Machine-learning estimates, not calculations

Compound & Symmetry & Case & Functional & Remark & Result \\
\hline
HfO2 & Pca21 & lithium in place of one hafnium atom next to phosphorus substituting for hafnium & surrogate HSE06 & - & binding energy (positive if they attract) (Li_Hf(-3) + P_Hf(-1) → Li_Hf–P_Hf(-4)) 0.18 eV \\
argutite (GeO2) & - & substitutional Sb on the Ge sublattice next to Zn substituting for Ge & ML-HSE06 & - & energy gain upon Sb_Ge(+1) + Zn_Ge(-1) → Sb_Ge–Zn_Ge(0) 0.65 eV \\
MgO & Fm-3m & Cu at a Mg site paired with an extra, interstitial H atom & ML-predicted HSE06 & - & binding energy (positive if they attract) (Cu_Mg(+1) + H_i(+1) → Cu_Mg–H_i(+2)) -0.13 eV \\
4H-SiC & - & nearest-neighbor pair of Pt at a C site and N substituting for C & surrogate HSE06 & shallow levels aren't counted & transition level above valence band (0/-1) 2.49 eV \\
CuAu-I ordered InGaAs2 & P-4m2 & C_As-F_As pair, an ordered alloy & ML-HSE06 & - & binding energy associated with C_As(-1) + F_As(+2) → C_As–F_As(+1) 0.65 eV \\
HfSiO4 & I41/amd & Y at a site normally held by Hf directly beside Ga substituting for Hf & ML-estimated HSE06 & - & binding energy of the pair in charge state -1 0.19 eV \\
bixbyite Sc2O3 & - & complex of a Be atom occupying a Sc site and C substituting for O & estimated HSE06 & - & pair binding energy for a Fermi level at mid-gap 3.63 eV \\
HfZrO4 & Pc & Lu_Zr-Y_Hf pair, an ordered alloy & ML-HSE06 & shallow levels aren't counted & transition level above valence band (+1/0) 0.52 eV \\